Machine-learning estimates, not calculations

Calculations on Sn on Hf's site next to interstitial F in HfO2 [Pca21] with ML-HSE06 yield an E_b for (Sn_{Hf}-F_{i})⁻³ from Sn_{Hf}⁻² + F_{i}⁻¹ (positive = bound) of 0.3 eV. With ML-predicted HSE06, we obtain for the complex formed by a Sb dopant on a Si site and a vanadium dopant on a Si site in 4H-SiC an E_b for (Sb_{Si}-vanadium_{Si})⁺² from Sb_{Si}⁺¹ + vanadium_{Si}⁺¹ (positive = bound) of -0.33 eV.